Approximate values: calculated results with some random noise added.

System: a C–vacancy defect pair (CAl–VAl) in alpha-Al2O3 (remark: C_Al–v_Al(-5) may not be converged; the host may rearrange around C_Al–v_Al(-7); C_Al–v_Al(-7) may not be converged); functional: approximate hybrid DFT (HSE06); charge-state transition level (5−/7−) under the CBM: about 1.6 eV.
For reference, the approximate hybrid DFT (HSE06) charge-state transition level (0/−) under the CBM for Y on Zr's site in monoclinic ZrO2 (P21/c) is 4.75 eV.
With the approximate hybrid DFT (HSE06) functional, the charge-state transition level (3+/+) under the CBM for a vacancy of O next to interstitial H in tetragonal SrTiO3 (I4/mcm) (remark: sensitive to the host's soft mode; the perfect host can distort, which the reference lacks; the atom fills the vacancy) works out to about 0.61 eV.
Approximate hybrid DFT (HSE06) puts the charge-state transition level (3+/2+) under the CBM for an oxygen–yttrium divacancy (VO–VY) in bixbyite Y2O3 (remark: the host may rearrange around v_O–v_Y(+3); the host may rearrange around v_O–v_Y(+2)) at about 4.62 eV.
In this work, the charge-state transition level (3+/+) under the CBM for a W–O defect pair (W_{In}–O_{i}) in monoclinic InGaZnO4 (P2/m, an ordered alloy) at the approximate hybrid DFT (HSE06) level is 1.72 eV.
As for a Cl–H defect pair (Cl_{S}–H_{i}) in tungstenite (WS2) (P6_3/mmc), the charge-state transition level (2+/0) under the CBM with approximate hybrid DFT (HSE06) comes out at about 1.18 eV.
The short answer is that the approximate hybrid DFT (HSE06) charge-state transition level (3−/4−) under the CBM for a Si–Ti defect pair (SiN–TiSi) in beta-Si3N4 (remark: some electrons of Si_N–Ti_Si(-3) may be the host's own; some electrons of Si_N–Ti_Si(-4) may be the host's own; Si_N–Ti_Si(-4) may not be converged) is -0.4 eV.
